Surrogate-model predictions

According to ML-r2SCAN+rVV10, XeF3(11-1) with an Os(10-10) overlayer (remark: this method failed a lab check: work of separation) has an interfacial work of separation of 3.8 J/m^2.

According to ML-r2SCAN+rVV10, SiO2(100) (I-42d) with a NdCd(100) overlayer (remark: this method failed a lab check: work of separation) has an interfacial work of separation of 2.7 J/m^2.

According to ML-r2SCAN+rVV10, RuAs2(001) with a W2C(010) overlayer (remark: this method failed a lab check: work of separation) has an interfacial work of separation of 3.5 J/m^2.

At the ML-r2SCAN+rVV10 level, Nb4O5(100) with a ScNi2(110) overlayer shows an interfacial work of separation of 4.2 J/m^2.

At the ML-r2SCAN+rVV10 level, MgAl2C2(0001) with a cubic CdSe(111)A overlayer shows an interfacial work of separation of 0.6 J/m^2.

According to ML-r2SCAN+rVV10, TiSe(10-10) with a Zr5Te4(100) overlayer has an interfacial work of separation of 0.4 J/m^2.

At the ML-r2SCAN+rVV10 level, RuAs2(101) with a NbRuSb(100) overlayer shows an interfacial work of separation of 2.8 J/m^2.

According to ML-r2SCAN+rVV10, SrBi2O4(100) with a La2BiO2(101) overlayer (remark: this method failed a lab check: work of separation) has an interfacial work of separation of 0.5 J/m^2.

According to ML-r2SCAN+rVV10, YSF(0001) with an AgAlSe2(101) overlayer has an interfacial work of separation of 0.7 J/m^2.

According to ML-r2SCAN+rVV10, P4/mmm CuAu(110) on Pm-3m TbMg(110) has an interfacial work of separation of 2.9 J/m^2.

According to ML-r2SCAN+rVV10, ScNi2(100) with a MgCu2(100) overlayer has an interfacial work of separation of 4.1 J/m^2.

According to ML-r2SCAN+rVV10, Ru(0001)/YOF(0001) (rhombohedral oxyfluoride structure) (remark: this method failed a lab check: a work of adhesion's change between two substrates) has an interfacial work of separation of 0.6 J/m^2.

At the ML-r2SCAN+rVV10 level, LaRh2(110) with a LaCuO3(11-20) overlayer shows an interfacial work of separation of 4.1 J/m^2.

At the ML-r2SCAN+rVV10 level, ScB12(111) with a ZrSi2(010) overlayer shows an interfacial work of separation of 4.5 J/m^2.

At the ML-r2SCAN+rVV10 level, Ir(111)/BeO(11−20) (wurtzite structure) (remark: this method failed a lab check: a work of adhesion's change between two substrates) shows an interfacial work of separation of 0.8 J/m^2.

At the ML-r2SCAN+rVV10 level, ZnGa2O4(110) with a Cs(110) overlayer (remark: this method failed a lab check: work of separation) shows an interfacial work of separation of 1.2 J/m^2.

According to ML-r2SCAN+rVV10, Pm-3m SrTl(110) on Pnnm FeAs2(001) (remark: this method failed a lab check: work of separation) has an interfacial work of separation of 1.8 J/m^2.

At the ML-r2SCAN+rVV10 level, LiBr(110) with a NiSb2(101) overlayer (remark: this method failed a lab check: work of separation) shows an interfacial work of separation of 0.3 J/m^2.

At the ML-r2SCAN+rVV10 level, Li(110) with a Sc2C(10-10) overlayer shows an interfacial work of separation of 1.4 J/m^2.

According to ML-r2SCAN+rVV10, Cu3VSe4(100) with a MnPt(001) overlayer (remark: this method failed a lab check: work of separation) has an interfacial work of separation of 1.8 J/m^2.

At the ML-r2SCAN+rVV10 level, MgTa2O6(100) with a Ba2PCl(10-14) overlayer shows an interfacial work of separation of 1.2 J/m^2.

According to ML-r2SCAN+rVV10, P63/mmc MoTe2(0001) on Immm Sr2PdO3(101) has an interfacial work of separation of 0.5 J/m^2.

At the ML-r2SCAN+rVV10 level, TaBO4(100) with a TiSe2(0001) overlayer (remark: this method failed a lab check: work of separation) shows an interfacial work of separation of 0.3 J/m^2.

According to ML-r2SCAN+rVV10, Fd-3m NdPt2(100) on P63/mmc Tm(10-10) has an interfacial work of separation of 3.8 J/m^2.

According to ML-r2SCAN+rVV10, P63/mmc Zr(0001) on P4/nmm TmOI(001) (remark: this method failed a lab check: work of separation) has an interfacial work of separation of 1 J/m^2.

According to ML-r2SCAN+rVV10, TiN(100) with an ErAs(100) overlayer has an interfacial work of separation of 1.1 J/m^2.

At the ML-r2SCAN+rVV10 level, Im-3m W(110) on Cmcm SnSe(010) (remark: this method failed a lab check: work of separation) shows an interfacial work of separation of 1.9 J/m^2.

According to ML-r2SCAN+rVV10, Fm-3m LaTe(100) on I4/mmm Li2CN2(101) (remark: this method failed a lab check: work of separation) has an interfacial work of separation of 0.6 J/m^2.

According to ML-r2SCAN+rVV10, TiSi2(021) (Cmcm) with an YZn(110) overlayer has an interfacial work of separation of 3 J/m^2.

According to ML-r2SCAN+rVV10, NiAl(110)/YF3(001) (β-YF3 structure) (remark: this method failed a lab check: a work of adhesion's change between two substrates) has an interfacial work of separation of 0.6 J/m^2.

According to ML-r2SCAN+rVV10, Zn(0001)/Sn-ended Ti2SnC(0001) (211 MAX structure) (remark: this method has passed no lab check, and failed one on pairs that react) has an interfacial work of separation of 1.1 J/m^2.

According to ML-r2SCAN+rVV10, LaSeF(10-10) with a TiSi2(001) (Fddd) overlayer (remark: this method failed a lab check: work of separation) has an interfacial work of separation of 0.9 J/m^2.